ML-r2SCAN meta-GGA predicts that C₁₉H₁₇NS (P1̄) has a mean electron mass of 5.8 electron masses.
ML-r²SCAN+rVV10 predicts that H₀.₅₉C₀.₄₁ glass (1.624 g/cc) (remark: a learned potential made the glass) has a formation energy of -0.07 eV/atom.
ML-r2SCAN meta-GGA predicts that Cu1 Hf1 Sn2 (P4/nmm) has an energy of formation of -0.18 eV per atom.
ML-r²SCAN+rVV10 with HSE06 band edges gives orthorhombic Sr₂Nb₂O₇(010)/monoclinic AlGa₃N₄(010) [wurtzite (11-20)] a valence offset (film less substrate) of -2.31 eV.
ML-r²SCAN+rVV10 with HSE06 band edges gives the point defect Se_Zn in Se1 Zn1 (P6₃mc) (at the allowed chemical potentials that minimize its formation energy) (remark: further charges may be stable) a formation energy with Fermi level in mid gap of 1.79 eV.
ML-r²SCAN+rVV10 with HSE06 band edges gives cubic Rb₂S(110) contacted by bcc Li(111) (remark: this method failed a lab check) an electron barrier of 0.20 eV.
ML-r2SCAN meta-GGA gives a (100)-oriented surface of Cs2 Ge1 Mg1 S2 Se2 (C2) an ionization potential of 4.93 eV.
ML-r2SCAN meta-GGA gives Hf3Mg3Br19 (Cmce) an electronic permittivity by r2SCAN of 3.51.
ML-r²SCAN+rVV10 gives Ni2Ir2Pt9Rh6Se38 (I-4m2) an energy of formation of -0.41 eV per atom.
ML-r2SCAN meta-GGA gives a (001)-oriented surface of Ca1 Mg2 Pd1 (Cmcm) a surface energy of 0.84 J/m².
an ML model of the study of a defect (r²SCAN, against HSE06's band edges) gives the point defect v_Ba in Ba1 Te4 Tm2 (Pnma) (remark: further charges may be stable) a defect's formation energy in mid-gap, under the growth that favours it of 0.35 eV.
ML-r2SCAN meta-GGA gives O3 Te1 Zn1 (Pbca) (temperature: 300) a mean lattice thermal conductivity with one isotope of each element at 300 K by the Boltzmann equation in r2SCAN of 1.59 W/(m K).
ML-r2SCAN meta-GGA gives Co4 Mg1 Zn3 (P1) a bulk modulus of 128 GPa.
ML-r2SCAN meta-GGA gives Ba2 In1 Nb1 O6 (P2₁/c) (absolute temperature 300 K) an isotopically pure lattice thermal conductivity of 3.10 W/(m K).
ML-DD-RSH-CAM predicts that the point defect N_O in Ag9 Gd4 N3 O21 W5 (Pbcn) (remark: further charges may be stable) has a transition level above valence band (0/-1) of 1.47 eV.
ML-HSE06+SOC gives the AlₓGa₁₋ₓAs (x = 0.4375)/AlAs heterojunction on a (001) In₀.₁₂₅Ga₀.₈₇₅As substrate (remark: this method failed a lab check) an electron barrier from the first layer into the second of -0.22 eV.
ML-r2SCAN meta-GGA predicts that Ba1 Rh1 S2 (P4/nmm) has a bulk modulus of 64 GPa.
ML-r²SCAN+rVV10 predicts that S1 Te5 Y4 (C2/m) has a predicted band gap of 0.00 eV.
ML-r²SCAN+rVV10 gives Te₅₆Ge₄₀Se₄ glass (remark: a learned potential made the glass) a formation energy of 0.05 eV/atom.
ML-r2SCAN meta-GGA gives the (110) surface of CsLaIr4Si4 (P4/mmm) a work function of 3.43 eV.
ML-r²SCAN with HSE06 band edges gives the VPt₂/c-BN(001) interface (remark: this method failed a lab check) an electron barrier of 3.40 eV.
an ML model of a dielectric-dependent hybrid+SOC gives the NaₓAg₁₋ₓTaO₃ (x = 0.5)/KTaO₃ heterojunction on a (001) K₀.₅Ag₀.₅TaO₃ substrate (remark: this method failed a lab check) a hole barrier from the first layer into the second of 0.52 eV.
ML-r2SCAN meta-GGA predicts that Cs3V2NpO6 (C2/m) has a hole mass of 8.1 m_e.
ML-r2SCAN meta-GGA predicts that Hf1 O5 Y2 (C2/m) has an electronic permittivity of 3.91.
ML-r2SCAN meta-GGA predicts that Au12 In3 Zr1 (P4/mmm) has a predicted band gap of 0.00 eV.
ML-r2SCAN meta-GGA gives Co4 Se5 Sn1 (I4/m) (remark: without LO-TO splitting) a top optical phonon of 226 cm⁻¹.
ML-r²SCAN with hybrid band edges predicts that a-Hf₀.₉Ga₀.₁O₁.₁₉N₀.₅₁ on a single-layer MoS₂ substrate (remark: a learned potential made the glass; this method failed a lab check) has an electron barrier of 1.86 eV.
ML-HSE06 hybrid DFT predicts that a (201̄)-oriented surface of yavapaiite-type SrGe(PO₄)₂ (C2/m) (from the bulk band edges) has an ionization potential of 9.35 eV.
ML-r2SCAN meta-GGA gives amorphous Si61Mg39 oxynitride with 10% N (remark: a learned potential made the glass) a predicted gap with tail states of 3.72 eV.
ML-r2SCAN meta-GGA gives ZrPdZn2 (Pnma) a plasma frequency of 2.69 eV.
ML-HSE06+SOC predicts that the AlAs₁₋ₓSbₓ (x = 0.75)/In₀.₆₂₅Al₀.₁₈₇₅Ga₀.₁₈₇₅As₀.₈₇₅Sb₀.₁₂₅ heterojunction on a (001) AlP₀.₀₆₂₅Sb₀.₉₃₇₅ substrate (remark: this method failed a lab check) has an electron barrier from the first layer into the second of -0.98 eV.
ML-r²SCAN+rVV10 predicts that hexagonal Hf(101̄1) on a tetragonal K₂PdCl₄(201) substrate (remark: this method failed a lab check) has a work of separation of 2.80 J/m².